ML estimates for known or invented materials (not first-principles results)

ML-r2SCAN predicts that YZrMn<sub>2</sub>Cu<sub>2</sub>Al<sub>2</sub> (P-4m2, no. 115) has a dielectric loss factor ε″ at 633 nm wavelength of 17.0.
ML-r2SCAN gives Ca<sub>2</sub>Ni<sub>4</sub>H<sub>3</sub>Ge (P-4m2, no. 115) a dielectric loss factor ε″ at 633 nm wavelength of 14.0.
ML-r2SCAN predicts that Ta<sub>2</sub>PtGa<sub>3</sub> (Cm, no. 8) has a dielectric loss factor ε″ at 633 nm wavelength of 21.1.
ML-r2SCAN predicts that Ti<sub>5</sub>Os<sub>7</sub>Sb<sub>3</sub> (R3m, no. 160) has a dielectric loss factor ε″ at 633 nm wavelength of 26.4.